Estimates, from a fitted model

Columns: ML-estimated fundamental gap [electron volts]; ML-estimated melting temperature [kelvins]; ML-estimated Debye temperature [K]; ML-estimated volume per atom [Å³]; ML-estimated modulus of compression [GPa]
GeK0.25Na0.75Se4Sm 2.2, 1125, 189, 27.3, 27.9
H$_{6}$Pd$_{0.5}$Pt$_{0.5}$N$_{2}$Cl$_{2}$ 2.3, 524, 251, 11.78, 19.4
LiTa$_{0.83}$Nb$_{0.17}$O$_{3}$ 4.2, 1669, 494, 10.59, 133
HgRb$_{4}$Br$_{6}$ (space group R$\bar{3}$c) 3.7, 741, 113, 36.6, 12.6
Ba$_{0.9}$Ni$_{0.1}$O (space group F$\bar{4}$3m) 2.8, 1786, 274, 20.1, 75
Cs$_{2}$Si$_{2}$Hg$_{3}$S$_{8}$ 3.0, 929, 157, 27.5, 22.0
Ga1.11Sb0.89Se0.3 0.68, 1019, 265, 27.3, 57
Na2CdSn2S6 2.6, 895, 197, 25.9, 23.7